| compound | method | remark | work of separation [J m-2] |
|---|---|---|---|
| cubic lanthanum tristannide (110)/cubic boron nitride (110) junction | ML-r²SCAN+rVV10 | this method failed a lab check | 0.79 |